Surrogate-model predictions

ML-r2SCAN+rVV10 run on AgMg (110)/BiOCl (001) interface (remark: this method failed a lab check: a work of adhesion's change between two substrates) finished: W_sep = 0.44 J/m^2
ML-r2SCAN+rVV10 run on Pm-3m MgAg(100) on I4/mcm Ta2Si(112) finished: W_sep = 2.57 J/m^2
ML-r2SCAN+rVV10 run on Cu3Au(111) on NaCl(001) (rock salt structure) (remark: this method failed a lab check: a work of adhesion's change between two substrates) finished: W_sep = 0.44 J/m^2
ML-r2SCAN+rVV10 run on rhombohedral La4Ti3O12 (10-14)/tetragonal AlGaAs2 (001) [zincblende (100)] junction finished: W_sep = 1.21 J/m^2
ML-r2SCAN+rVV10 run on monoclinic CuAl (11-2)/cubic BaF2 (110) junction (remark: this method failed a lab check: work of separation) finished: W_sep = 0.87 J/m^2
ML-r2SCAN+rVV10 run on monoclinic As2Te3 (001)/rhombohedral SbI3 (01-12) junction finished: W_sep = 0.23 J/m^2
ML-r2SCAN+rVV10 run on P42/mnm RuO2(101) on R-3m MgB9N(10-11) (remark: this method failed a lab check: work of separation) finished: W_sep = 3.25 J/m^2
ML-r2SCAN+rVV10 run on P-3m1 Ni2In3(01-11) on Fm-3m Ag(111) finished: W_sep = 1.79 J/m^2
ML-r2SCAN+rVV10 run on Ta (110)/ZrSi (111) interface (remark: this method has passed no lab check, and failed one on pairs that react) finished: W_sep = 4.03 J/m^2
ML-r2SCAN+rVV10 run on monoclinic TaTe2 (20-1)/L10 NbIr (100) junction finished: W_sep = 1.87 J/m^2
ML-r2SCAN+rVV10 run on tetragonal ZnSnAs2 (100)/tetragonal PrOCl (001) junction finished: W_sep = 0.46 J/m^2
ML-r2SCAN+rVV10 run on orthorhombic FeP2 (010)/rhombohedral NaBiO3 (0001) junction finished: W_sep = 0.28 J/m^2